Sc(0001)/single-layer InSe junction by ML-r2SCAN+rVV10 with HSE06 band edges (remark: this method failed a lab check) => n-type SBH 0.91 eV
TiC(100)/single-layer GaSe junction by ML-r2SCAN+rVV10 with HSE06 band edges (remark: this method failed a lab check) => n-type SBH 1.04 eV
monolayer ZrSe2 on Fe(100) by ML-r2SCAN+rVV10 with HSE06 band edges (remark: this method failed a lab check) => n-type SBH 0.30 eV
AuAl2(111)/single-layer α-In2Se3 (tetrahedral In down) junction by ML-r2SCAN+rVV10 with HSE06 band edges (remark: this method failed a lab check) => n-type SBH 0.15 eV
Ag(100)/single-layer Sb2Te3 junction by ML-r2SCAN+rVV10 with HSE06 band edges (remark: this method failed a lab check) => n-type SBH -0.30 eV
NbS2/single-layer MoSSe (Se side down) junction by ML-r2SCAN+rVV10 with HSE06 band edges (remark: this method failed a lab check) => n-type SBH 1.84 eV
ZrN(100)/single-layer TiS3 junction by ML-r2SCAN+rVV10 with HSE06 band edges (remark: this method failed a lab check) => n-type SBH 0.11 eV
Ta2Se/single-layer MoSe2 junction by ML-r2SCAN+rVV10 with HSE06 band edges (remark: this method failed a lab check) => n-type SBH 0.29 eV
NiTe2/single-layer PbI2 junction by ML-r2SCAN+rVV10 with HSE06 band edges (remark: this method failed a lab check) => n-type SBH 0.36 eV
VS2/single-layer TiS3 junction by ML-r2SCAN+rVV10 with HSE06 band edges (remark: this method failed a lab check) => n-type SBH 0.80 eV
monolayer SnS2 on Zr(0001) by ML-r2SCAN+rVV10 with HSE06 band edges (remark: this method failed a lab check) => n-type SBH 1.10 eV
Al(100)/single-layer α-In2Se3 (octahedral In down) junction by ML-r2SCAN+rVV10 with HSE06 band edges (remark: this method failed a lab check) => n-type SBH -0.01 eV